Machine-learning estimates, not calculations

Formula, Space group, System, Theory, Migration energy [eV]
TiO2, I41/amd, "Zn migration by the vacancy mechanism, anatase, on Ti's site, paired with a vacancy of Ti, charge -6", ML-estimated HSE06, 2.1